This document contains no calculations or measurements, only machine-learned estimates of what each named method would give. Some random noise has been added.

The table lists the ML-HSE06 binding energy (cost of moving the two defects far apart, all species neutral) for the 1NN complex of a vacant Al site with the Mn-on-Al substitution in AlN as 1.9 eV.
Here the defect-defect binding energy for a complex of one Cr atom in place of a host Zn atom and interstitial Na at nearest-neighbour separation in ZnS (remark: all defects neutral) is given by ML-HSE06 as 0.6 eV.
Note that the ML-HSE06 neutral-state binding energy for Co substituting for C paired with an extra O atom between lattice sites at nearest-neighbour distance in diamond is 2.0 eV.
Turning to the Hf_i defect and interstitial S on neighbouring sites in zinc-blende ZnSe (remark: all defects neutral), the ML-HSE06 pairwise binding energy amounts to 3.4 eV.
Note on a defect pair in GaAs (F-43m) with the Mn_i defect next to Sn substituting for Ga: complex binding energy (sum of the two neutral formation energies minus that of the neutral pair) with ML-HSE06 is about 0.5 eV.
For the pair binding energy (energy of the isolated neutral defects minus that of the neutral pair) of the nearest-neighbour configuration of an interstitial C atom and Pt substituting for Be in BeO (P63mc), ML-HSE06 yields 6.49 eV.
Note on a complex of a vacancy on the W sublattice and a single Sc atom replacing W at nearest-neighbour separation in monolayer WS2: defect-pair binding energy (all species neutral, positive for attraction) with ML-HSE06 is 0.31 eV.
Density functional theory with ML-HSE06 puts the binding energy (cost of moving the two defects far apart, all species neutral) for substitutional As on the N site directly beside a single Se atom replacing N in cubic BN at 0.5 eV.
Question: For the nearest-neighbour configuration of Li substituting for Ga and substitutional S on the O site in Ga2O3 (C2/m) (remark: all defects neutral), what is the binding energy in ML-HSE06? Answer: about 1.36 eV.
At the ML-HSE06 level, the binding energy (cost of moving the two defects far apart, all species neutral) for Sr on the Zn sublattice in the first coordination shell of an interstitial Ti atom in wurtzite ZnO is 0.2 eV.
The ML-HSE06 data give the binding energy (drop in energy from two distant neutral defects to one neutral pair) for quartz-type GeO2 with a single Co interstitial sitting right next to one Sc atom in an interstitial position as 0.8 eV.
Next is the Sb-on-Mo substitution adjacent to a vacant S site in bulk 2H-MoS2, where ML-HSE06 puts the association energy (energy released on pairing, with all species neutral) at 1.9 eV.
Applied to one Al atom in an interstitial position and the S_O substitutional defect on neighbouring sites in HfO2 (Pca21) (remark: all defects neutral), ML-HSE06 gives the defect-pair binding energy as 0.45 eV.
At the ML-HSE06 level, the neutral-pair binding energy (positive when the pair is more stable than its separate neutral parts) for Re substituting for Zn and Zr substituting for Zn on neighbouring sites in zinc-blende ZnSe is about 1.68 eV.
The pair dissociation energy (energy needed to split the neutral pair into isolated neutral defects) that ML-HSE06 assigns to the nearest-neighbour configuration of a vacant Zn site and Mo at an interstitial site in ZnS (F-43m) is about 6.11 eV.
In ML-HSE06, the pair binding energy (energy of the isolated neutral defects minus that of the neutral pair) associated with interstitial Nb next to Cl on the O sublattice in hafnon, HfSiO4 is -0.4 eV.
In this work, the neutral-pair binding energy for F on the N sublattice immediately neighbouring Se on the N sublattice in BN (P63/mmc) at the ML-HSE06 level is 2.4 eV.
The binding energy (neutral pair relative to its separate neutral parts, positive if bound) that ML-HSE06 assigns to a pair of adjacent defects in quartz-type GeO2 comprising one B atom in place of a host Ge atom and a single W atom replacing Ge is 3.1 eV.
